Machine-learning estimates for materials that may not exist (not calculations).

Compound; Symmetry; Case; Method; Remark; Result
As2Se3; C2/m; substitutional Ge impurity at the As site; ML-r²SCAN+rVV10 with HSE06 band edges; further charges may be stable; acceptor level (0/−1) above Ev 0.5 eV
film of ScNi2 (111) [Fd-3m] on Ba5Nb4O15 (0001) [P-3m1]; -; -; ML-r²SCAN+rVV10; this method failed a lab check; ideal work of separation (W_sep) 2.2 J m-2
melt-quenched amorphous Si0.69Ta0.31O2.155; -; -; an ML model of a learned potential; -; mass density ρm 3.7 g/cm³
Zr6CoGa2; P-62m; (11-20) surface; ML-RPBE; -; adsorption energy of atomic hydrogen at the GGA-RPBE level -1.1 eV
BL YAuI; -; -; ML-r²SCAN+rVV10; this method failed a lab check; work of adhesion (Wad) 0.25 J m-2
CaHf2ZrN4; R-3m; (10-17) surface; ML-DFT-r2SCAN; -; E_ads(H) from r2SCAN -0.8 eV
Rb2AuH3; I422; Au migration by the interstitial mechanism, path: the easiest; ML-r²SCAN on a learned potential's paths; -; migration energy 0.3 eV
Ga3Po3Cl; Pnma; -; ML-r²SCAN+rVV10; -; E_f -0.4 eV atom⁻¹
Mg2NiTa2O8; C2/c; -; ML-DFT-r2SCAN; -; E_f -2.8 eV atom⁻¹
LuBiV2O8; I-4m2; (211) surface; ML-DFT-r2SCAN; -; surface energy γ 0.7 J m-2
amorphous Si85P13Al2 oxide; -; -; ML-DFT-r2SCAN; a learned potential made the glass; low-frequency dielectric constant 3.9
Cs4LaAc3S8; R-3m; at 300 K; ML-r²SCAN+rVV10; -; lattice contribution to thermal conductivity in the isotopically pure limit 2.1 W/m-K